Machine-learning estimates, not calculations

When orthorhombic LaRh(010) deposited on hexagonal Y<sub>5</sub>Si<sub>3</sub>(10-10) is calculated with ML-r2SCAN+rVV10, the work per unit area to separate the interface into two free surfaces is 1.8 J m-2.
We ran ML-r2SCAN+rVV10 on orthorhombic Sr<sub>2</sub>Nb<sub>2</sub>O<sub>7</sub>(010) deposited on monoclinic YTaO<sub>4</sub>(010) and found that its work per unit area to separate the interface into two free surfaces is 0.7 J m-2.
When orthorhombic BaPdS<sub>2</sub>(110) deposited on monoclinic Ga<sub>2</sub>O<sub>3</sub>(100) is calculated with ML-r2SCAN+rVV10, the work per unit area to separate the interface into two free surfaces is 0.6 J m-2.
When hexagonal Ru(0001) deposited on hexagonal WB<sub>2</sub>(0001) is calculated with ML-r2SCAN+rVV10, the work per unit area to separate the interface into two free surfaces is 5.9 J m-2.